formula, method, remark, valence band offset ΔEv (positive if lower in the second layer) [eV]
Zn0.3125Cd0.6875Se/In0.625Al0.25Ga0.125As0.8125P0.1875 on InP(001), ML-HSE06 + spin-orbit coupling, this method failed a lab check, -0.6
GaAsSb (Sb content 75%)/In0.4375Al0.125Ga0.4375As heterojunction grown on InP(001), ML-HSE06 + spin-orbit coupling, this method failed a lab check, 0.7